Surrogate-model predictions

surrogate r2SCAN+rVV10 predicts that Mg(0001)/ZnGa2O4(001) (remark: this method failed a lab check: a work of adhesion's change between two substrates) has an interface separation energy of 1.24 J/m2.